Estimated by a model fitted to DFT

β-Ga2O3, substitutional Ge on the Ga sublattice next to P at a Ga site by ML-HSE06 (remark: shallow levels aren't counted) => ε(+3/+1) − E_V 3.29 eV
Hf0.5Zr0.5O2 in hafnia's polar orthorhombic form, with Hf and Zr in alternate (001) planes, complex of one Ta atom in place of a host Zr atom and a single Cu atom replacing Zr at nearest-neighbour separation by surrogate HSE06 (remark: shallow levels aren't counted) => thermodynamic charge transition level (+2/+1) from the valence band 0.46 eV
crystalline InGaZnO4, with Ga and Zn ordered in rows, Sn-on-Zn substitution in the first coordination shell of one Ag atom in place of a host Ga atom by ML-HSE06 (remark: shallow levels aren't counted) => thermodynamic +1/0 level above the valence band 0.89 eV
diamond (C), complex of a Cr_i interstitial and a Mn_i interstitial by ML-predicted HSE06 (remark: shallow levels aren't counted) => +2/+1 level, VBM-referenced 2.1 eV
β-SiC, O occupying one Si site adjacent to Cl at a site normally held by C by ML-HSE06 (remark: shallow levels aren't counted) => location of ε(+2/+1) above the valence band edge 1.57 eV
anatase TiO2 [I41/amd], Sc_Ti-Na_i pair by ML-estimated HSE06 (remark: shallow levels aren't counted) => transition level for +1/0 relative to the VBM 0.75 eV
diamond cubic Si [Fd-3m], Ag on Si's site next to interstitial vanadium (V, which isn't a vacancy) by ML-HSE06 hybrid DFT (remark: shallow levels aren't counted) => ε(+2/+1) − E_v 0.13 eV
theta-Al2O3, single La atom replacing Al in the first coordination shell of substitutional Fe on the Al site by ML-estimated HSE06 (remark: shallow levels aren't counted) => ε(-1/-2) − E_V 6.4 eV
monoclinic HfO2, one C atom in an interstitial position as a nearest neighbour of Ta occupying one Hf site by surrogate HSE06 (remark: shallow levels aren't counted) => -2/-3 ionization level above the VBM 5.41 eV
wurtzite GaN, complex of Al on the Ga sublattice and one Ta atom in place of a host Ga atom at nearest-neighbour separation by ML-estimated HSE06 (remark: shallow levels aren't counted) => transition level for +1/0 relative to the VBM 2.98 eV
monoclinic ZrO2 [P21/c], nearest-neighbour pair of interstitial N and Sb at a site normally held by Zr by surrogate HSE06 (remark: shallow levels aren't counted) => transition level above valence band (+4/+3) 1.02 eV
hafnon, HfSiO4, nearest-neighbour pair of Na occupying one Si site and a single As atom replacing O by ML-estimated HSE06 (remark: shallow levels aren't counted) => transition level for +1/0 relative to the VBM 2.72 eV
zinc-blende InP, Cl_P-Ga_P complex by ML-HSE06 (remark: shallow levels aren't counted) => +3/+2 charge-state transition energy above the VBM 0.02 eV